Estimated by a model fitted to DFT

[ML-HSE06] 4H-SiC (P63mc), Cl on Si's site next to interstitial H: energy gain upon Cl_Si(+1) + H_i(-1) → Cl_Si–H_i(0) = 1.84 eV